Neural-network predictions for materials that may not exist (not simulated directly)

When a vacancy on the ruthenium sublattice (V(Ru)) in monoclinic RuBiTe (P2_1/c, no. 14) is calculated with ML-r2SCAN with HSE06 band edges (remark: further charges may be stable), the transition level above valence band (+1/0) is 0.41 eV.
We ran ML-r2SCAN with HSE06 band edges on a chromium-on-cadmium antisite defect (Cr(Cd)) in monoclinic Cd7CoCr22S40 (C2, no. 5) (remark: further charges may be stable) and found that its transition level above valence band (+1/0) is 0.93 eV.
We ran ML-DD-RSH-CAM on a substitutional chlorine impurity at the sulfur site (Cl(S)) in orthorhombic NdPS (Pnma, no. 62) (remark: further charges may be stable; 4f levels left out) and found that its transition level above valence band (+1/0) is 0.73 eV.
When a lead-on-europium antisite defect (Pb(Eu)) in monoclinic Eu2Pb2O7 (C2/m, no. 12) is calculated with ML-r2SCAN with HSE06 band edges (remark: further charges may be stable), the transition level above valence band (+1/0) is 1.55 eV.
We ran ML-DD-RSH-CAM on a substitutional gold impurity at the silicon site (Au(Si)) in monoclinic silicon disulfide (P2_1/c, no. 14) (remark: further charges may be stable) and found that its transition level above valence band (+1/0) is 1.33 eV.
We ran ML-r2SCAN+rVV10 with HSE06 band edges on a vacancy on the selenium sublattice (V(Se)) in monoclinic BaGa2Se4 (Cc, no. 9) (remark: further charges may be stable) and found that its transition level above valence band (+1/0) is 1.05 eV.
We ran ML-hybrid DFT (HSE06) on a substitutional iron impurity at the gallium site (Fe(Ga)) in monoclinic CuCdGaS3 (Cm, no. 8) (remark: further charges may be stable) and found that its transition level above valence band (+1/0) is 0.01 eV.
When a substitutional silicon impurity at the boron site (Si(B)) in triclinic B7AlO12 (P-1, no. 2) is calculated with ML-DD-RSH-CAM (remark: further charges may be stable), the transition level above valence band (+1/0) is 6.74 eV.
When Ga on Si's site in NaSi (C2/c) is calculated with ML-hybrid DFT (HSE06) (remark: further charges may be stable), the transition level above valence band (+1/0) is 0.31 eV.
We ran ML-hybrid DFT (HSE06) on a vacancy on the oxygen sublattice (V(O)) in triclinic Zr4Ge3O12 (P1, no. 1) (remark: further charges may be stable) and found that its transition level above valence band (+1/0) is 1.60 eV.
When Si on B's site in BaAl2O(BO3)2 (R32) is calculated with ML-r2SCAN with HSE06 band edges (remark: further charges may be stable), the transition level above valence band (+1/0) is 3.16 eV.
We ran ML-r2SCAN with HSE06 band edges on Te on Ta's site in Ta4Rh5As5 (I-4) (remark: further charges may be stable) and found that its transition level above valence band (+1/0) is 1.46 eV.